{"compound": "SrBe3GeN4", "space_group": "Cm", "method": "ML-r2SCAN", "κ_L (avg., isotopically pure, 300 K, r2SCAN-BTE) [W/m-K]": 15.0}